Machine-learning estimates, not calculations

α-MoB (001) on top of hexagonal BaAg$_{5}$ (10$\bar{1}$0); ML-estimated r²SCAN+rVV10; work of separation (WoS): 2 J/m²